Estimates, from a fitted model

Each compound, then its ML-estimated Debye temperature [K]
CoHg$_{3}$, 130
As$_{2}$Ce$_{4}$Sn, 212
Br$_{6}$SiZn, 129
Mo$_{20.4}$Ag$_{4.845}$Cu$_{0.855}$Ge$_{3.9}$, 346
Al$_{2}$SmTi$_{2}$, 372
Br$_{3}$Cl$_{3}$Na$_{3}$Sm, 186
Er$_{2.4}$Y$_{0.6}$CoSi$_{3}$, 356
CeMo2Si2N, 419
Ru$_{7}$Si$_{3}$, 426
Ge$_{7}$V$_{3}$ [Im$\bar{3}$m], 464
Co$_{4}$Ge$_{2}$Ho [Pnnm], 374
N$_{3}$Sn$_{0.874}$Fe$_{0.046}$, 348
Br$_{2}$Cs, 99.5
BaErGaS$_{4}$, 255
CoSn$_{4}$, 259
MnFeSb, 288
Ge$_{2}$LaRh$_{2}$, 314
BiBaCdO4 [I4/mmm], 302
Zn$_{3}$Sb$_{1.99}$S$_{0.01}$, 207
Cu$_{2}$Sb$_{2}$Zn, 253
BiNdOSSe, 217
AlAs$_{2}$SbZn$_{3}$, 287
BBi$_{2}$Cu$_{2}$O$_{4}$Se$_{2}$, 230
As$_{2}$CaSn$_{2}$ [P$\bar{3}$m1], 247
MnFe2Te2, 200
As2CeMn2 [I4/mmm], 269
Cr$_{5}$PSi$_{2}$ [I4/mcm], 602
As$_{2}$NaRu$_{2}$, 265
Mo$_{5}$Si$_{0.8}$P$_{2.2}$ [I4/mcm], 442
NdO$_{4}$Pb$_{2}$, 230
As$_{4}$Ce$_{3}$Pt$_{3}$, 245
AlCoGa$_{4}$, 334